TbScBeF6 in P-1; ML-DD-r2SCANH (remark: 4f levels left out); estimated bandgap 3.5 eV
Y2Sn2GeSb2As in R3m; ML-HSE06 hybrid DFT; estimated bandgap 0.0 eV
Sn₃TeSe₂ in Fm3̄m; ML-HSE06 with spin-orbit coupling; estimated bandgap 0.0 eV
Rb₂W₃O₁₂Se in P6₃; ML-G0W0 with spin-orbit coupling; estimated bandgap 4.7 eV
Rb2InBr5 in I4mm; ML-HSE06 hybrid DFT; estimated bandgap 3.5 eV
Na3InZrTiO4(PO4)2 in Cc; ML-HSE06 hybrid DFT; estimated bandgap 4.9 eV
K2SnO3 in Pnma; ML-HSE06 hybrid DFT; estimated bandgap 3.9 eV
C₁₆H₁₂BrNO₃ in P3̄; ML-HSE06 hybrid DFT; estimated bandgap 3.5 eV
Sr3Er2O5Cl2 in I4/mmm; ML-HSE06+D3 (remark: 4f levels left out); estimated bandgap 5.2 eV
CdTlSr₃I₉ in Pc; ML-HSE06 hybrid DFT; estimated bandgap 3.7 eV
NbLiCs₂Te₄ in I4̄2m; ML-HSE06 hybrid DFT; estimated bandgap 1.7 eV
GaCrFe₂O₆ in R3̄; ML-HSE06 hybrid DFT; estimated bandgap 3.2 eV